In place of calculations or measurements, all entries below give a machine-learned model's estimate of what the named method would yield. Some random noise has been added.

The segregation energy (negative when the best interface site is more stable than a site inside the semiconductor) obtained with ML-estimated r2SCAN for an extra Fe atom between lattice sites at the interface between HfSi2 (C49) and SiGe(001) (remark: an idealized interface) is about -3.3 eV.
Based on ML-estimated r2SCAN, the solute segregation energy (energy with the dopant at its preferred interface site less that with it in the semiconductor) for substitutional Sn at the interface of Si(001) with an overlayer of PtGe (remark: an idealized interface) is estimated at -0.48 eV.
Entry for B at an interstitial site as a nearest neighbour of Mn at an interstitial site in polar orthorhombic HfO2: ML-estimated HSE06 neutral complex binding energy = 0.41 eV.
For the dopant segregation energy for the Ge_Si substitutional defect placed at the PtIn2-on-Si(001) interface (remark: an idealized interface), the ML-estimated r2SCAN value is 0.1 eV.
Turning to the dopant-decorated vacancy As2Ge2V in Si, the ML-estimated HSE06 cluster binding energy (isolated neutral vacancy and dopants minus the neutral cluster) amounts to 4.3 eV.
With exchange and correlation described by ML-estimated HSE06, the total association energy (energy released when the vacancy and all dopants come together, all species neutral) for the dopant-decorated vacancy Mg3SbV in silicon is 6.8 eV.
Property: segregation energy (dopant energy at the best interface site minus that inside the semiconductor); system: substitutional Se at the plane of contact between amorphous Al0.9Mg0.1O1.45 and SiGe(001) (remark: an idealized interface; a learned potential made the glass); ML-estimated r2SCAN value: about -1.6 eV.
In ML-estimated HSE06, the pairing energy (isolated neutral defects minus neutral pair, positive if bound) associated with a defect pair in SiGe (F-43m) with N on the Si sublattice next to an interstitial Hf atom is 2.90 eV.
If ML-estimated HSE06 is used for a defect pair in Ge (Fd-3m) with an interstitial Pt atom next to a single Ni interstitial, the resulting association energy (energy released on pairing, with all species neutral) is 0.8 eV.
In this work, the relaxed adhesion energy (work per area to split the interface, minimized over which surface keeps the impurity) for Sb(0001)/tugarinovite-type MoO2(010) with O at a coverage of 1.29 ML between film and substrate (remark: this method has passed no lab check, and failed one on pairs that react) at the ML-estimated r2SCAN+rVV10 level is 0.44 J/m².
We report the ML-estimated HSE06 pairing energy (isolated neutral defects minus neutral pair, positive if bound) for Co at an interstitial site next to Sn on the Ge sublattice in SiGe (F-43m) as 0.3 eV.
